Machine-learning estimates, not calculations

Within estimated r2SCAN+rVV10, WC-type ZrTe(11-20) grown on cubic PbTe(100) (remark: this method failed a lab check: work of separation) is found to have a work of separation of 0.97 J/m². hexagonal TaS2(0001) grown on B2 PrMg(110) was studied in estimated r2SCAN+rVV10, where its work of separation equals 2.36 J/m². CaCu5-type YCo5(11-21) grown on C15 PrMg2(110) was studied in estimated r2SCAN+rVV10, where its work of separation equals 3.05 J/m². Within estimated r2SCAN+rVV10, cubic Laves phase YNi2(100) grown on Chevrel-phase Mo3Te4(10-11) is found to have a work of separation of 2.23 J/m². orthorhombic GeSe(100) grown on wurtzite-derived Mg2PN3(100) was studied in estimated r2SCAN+rVV10, where its work of separation equals 0.57 J/m². cubic Laves phase YNi2(110) grown on tetragonal Mo5Si3(110) was studied in estimated r2SCAN+rVV10, where its work of separation equals 4.41 J/m². Within estimated r2SCAN+rVV10, fcc Pb(111) grown on orthorhombic RuB2(100) is found to have a work of separation of 1.81 J/m². C40 TaGe2(10-11) grown on cubic LaZn(100) was studied in estimated r2SCAN+rVV10, where its work of separation equals 2.85 J/m².